{"compound": "GaN/In0.375Ga0.625N on In0.0625Ga0.9375N(0001)", "method": "ML-HSE06 + spin-orbit coupling", "remark": "this method failed a lab check", "hole barrier from the first layer into the second [eV]": -0.4}
{"compound": "GeSn (Sn content 12.5%)/Al0.125Ga0.875As0.625P0.375 interface on a (001) In0.125Ga0.875As substrate", "method": "ML-HSE06 + spin-orbit coupling", "remark": "this method failed a lab check", "hole barrier from the first layer into the second [eV]": 0.9}
{"compound": "GaSb/Al0.5Ga0.5As0.8125P0.1875 interface on a (110) In0.25Al0.0625Ga0.6875As substrate", "method": "ML-HSE06 + spin-orbit coupling", "remark": "this method failed a lab check", "hole barrier from the first layer into the second [eV]": 1.3}
{"compound": "InAs/Al0.375Ga0.625As0.75Sb0.25 interface on a (001) GaAs substrate", "method": "ML-HSE06 + spin-orbit coupling", "remark": "this method failed a lab check", "hole barrier from the first layer into the second [eV]": 0.1}
{"compound": "Cd0.5Mg0.5S0.6875Te0.3125/AlAs0.1875P0.25Sb0.5625 on InP(110)", "method": "ML-HSE06 + spin-orbit coupling", "remark": "this method failed a lab check", "hole barrier from the first layer into the second [eV]": -1.0}
{"compound": "In0.6875Al0.3125P/In0.5625Al0.4375As on Si0.5Ge0.5(001)", "method": "ML-HSE06 + spin-orbit coupling", "remark": "this method failed a lab check", "hole barrier from the first layer into the second [eV]": -0.5}
{"compound": "In0.5Al0.3125Ga0.1875As/In0.5625Al0.4375As0.6875Sb0.3125 interface on a (001) In0.875Al0.125As substrate", "method": "ML-HSE06 + spin-orbit coupling", "remark": "this method failed a lab check", "hole barrier from the first layer into the second [eV]": -0.2}
{"compound": "AlGaAs (Al content 6.25%)/InAlP (In content 6.25%) interface on a (001) AlAs0.5625P0.4375 substrate", "method": "ML-HSE06 + spin-orbit coupling", "remark": "this method failed a lab check", "hole barrier from the first layer into the second [eV]": 1.0}
{"compound": "AlGaAs (Al content 25%)/In0.375Al0.625As0.5P0.5 interface on a (001) Ge substrate", "method": "ML-HSE06 + spin-orbit coupling", "remark": "this method failed a lab check", "hole barrier from the first layer into the second [eV]": 0.4}
{"compound": "InAlP (In content 87.5%)/Al0.9375Ga0.0625As0.4375Sb0.5625 interface on a (001) In0.1875Ga0.8125As substrate", "method": "ML-HSE06 + spin-orbit coupling", "remark": "this method failed a lab check", "hole barrier from the first layer into the second [eV]": -0.7}
{"compound": "InAs/In0.1875Al0.8125As on GaSb(110)", "method": "ML-HSE06 + spin-orbit coupling", "remark": "this method failed a lab check", "hole barrier from the first layer into the second [eV]": 0.2}
{"compound": "InP/In0.375Ga0.625As0.25P0.75 interface on a (110) Al0.125Ga0.875P substrate", "method": "ML-HSE06 + spin-orbit coupling", "remark": "this method failed a lab check", "hole barrier from the first layer into the second [eV]": 0.1}
{"compound": "ZnO/InAlN (In content 31.25%) interface on a (0001) AlN substrate", "method": "ML-HSE06 + spin-orbit coupling", "remark": "this method failed a lab check", "hole barrier from the first layer into the second [eV]": 0.1}
{"compound": "InAsSb (Sb content 50%)/MgSeTe (Te content 75%) interface on a (001) AlSb substrate", "method": "ML-HSE06 + spin-orbit coupling", "remark": "this method failed a lab check", "hole barrier from the first layer into the second [eV]": 1.3}
{"compound": "Ge0.90625Sn0.09375/Zn0.875Cd0.125S0.1875Se0.8125 on Ge(001)", "method": "ML-HSE06 + spin-orbit coupling", "remark": "this method failed a lab check", "hole barrier from the first layer into the second [eV]": 1.7}
{"compound": "In0.0625Ga0.9375As0.5Sb0.5/ZnSeTe (Te content 56.25%) interface on a (110) GaAs substrate", "method": "ML-HSE06 + spin-orbit coupling", "remark": "this method failed a lab check", "hole barrier from the first layer into the second [eV]": 0.8}